Calculated results with some random noise added

approximate HSE06 hybrid DFT predicts that Y on Hf's site next to Y on Hf's site in HfZrO4 (Pc) (an ordered alloy) has a binding energy (positive if they attract) (Fermi level at mid-gap) of 0.09 eV.

approximate HSE06 hybrid DFT gives Si_Al–Hf_Al in theta-alumina a binding energy (positive if they attract) (Hf_Al(+1) + Si_Al(+1) → Hf_Al–Si_Al(+2)) of -0.5 eV.

approximate HSE06 hybrid DFT gives Nb_Hf–La_Hf in monoclinic hafnium oxide (P21/c) (remark: the host may rearrange around La_Hf(+1)) a binding energy (positive if they attract) (La_Hf(+1) + Nb_Hf(+1) → La_Hf–Nb_Hf(+2)) of 0.03 eV.

approximate r2SCAN meta-GGA gives Co interstitial migration in boron nitride (BN) (P63/mmc) (hexagonal, neutral charge state, unpaired electrons: 1) a migration barrier (within the (0 0 1) plane) of 0.27 eV.